# Values estimated by a neural network for known or invented materials (not simulated directly)

ML-r²SCAN+rVV10 run on NpSn2Se6 (space group C2/m) finished: permittivity at 633 nm (ε2) = 5.9
ML-r2SCAN run on IrPt2Ge2 (space group I4/mmm, #139) finished: permittivity at 633 nm (ε2) = 19.5
ML-r2SCAN run on Ti7Ge (space group I4/mmm, #139) finished: permittivity at 633 nm (ε2) = 19.7
ML-r2SCAN run on Ga7Ni7Ge4Pt (space group C2/c, #15) finished: permittivity at 633 nm (ε2) = 16.7
ML-r2SCAN run on Cu4FeNi (space group P4/mmm, #123) finished: permittivity at 633 nm (ε2) = 17.9
ML-r²SCAN+rVV10 run on TiCaSe3 (space group P63/mmc, #194) finished: permittivity at 633 nm (ε2) = 6.6
ML-r2SCAN run on SnGa5La6 (space group C2/m, #12) finished: permittivity at 633 nm (ε2) = 20.9
ML-r2SCAN run on InY10GeBN2 (space group C2/m, #12) finished: permittivity at 633 nm (ε2) = 14.4
ML-r2SCAN run on LiPtGa2 (space group Fm-3m) finished: permittivity at 633 nm (ε2) = 8.8
ML-r2SCAN run on CuV3Ca3 (space group Cmcm, #63) finished: permittivity at 633 nm (ε2) = 16.9
ML-r2SCAN run on Al2Au2MgY (space group P-3m1, #164) finished: permittivity at 633 nm (ε2) = 10.7
ML-r2SCAN run on Ba2Pb7Sn (space group P-4m2) finished: permittivity at 633 nm (ε2) = 22.6
ML-r²SCAN+U run on Cu2Si2AgF10 (space group P-1, #2) finished: permittivity at 633 nm (ε2) = 0.1
ML-r2SCAN run on Sc8NSe4S3 (space group R-3m, #166) finished: permittivity at 633 nm (ε2) = 7.8
ML-r2SCAN run on SrScNiAg5 (space group Imm2) finished: permittivity at 633 nm (ε2) = 15.6
ML-r2SCAN run on Sr4GeAl3 (space group Pmm2, #25) finished: permittivity at 633 nm (ε2) = 12.7
ML-r²SCAN+rVV10 run on LiBa2Se (space group I-43d, #220) finished: permittivity at 633 nm (ε2) = 3.2
ML-r2SCAN run on Sc3NiPt2Ge3 (space group Amm2) finished: permittivity at 633 nm (ε2) = 18.5
ML-r2SCAN run on Mg6Sb2As (space group P-62m, #189) finished: permittivity at 633 nm (ε2) = 21.7
ML-r2SCAN run on GaAu3Ba (space group Immm, #71) finished: permittivity at 633 nm (ε2) = 14.5
ML-r2SCAN run on Al4Ni3La2Si (space group P31m, #157) finished: permittivity at 633 nm (ε2) = 17.0
ML-r2SCAN run on Ac4Si5Ge5Rh6 (space group Ibam, #72) finished: permittivity at 633 nm (ε2) = 15.2
ML-r2SCAN run on Zn4Sc8Mg3Sr3 (space group R-3m, #166) finished: permittivity at 633 nm (ε2) = 15.0
ML-r2SCAN run on Ga20Cr2La (space group Fd-3m, #227) finished: permittivity at 633 nm (ε2) = 34.6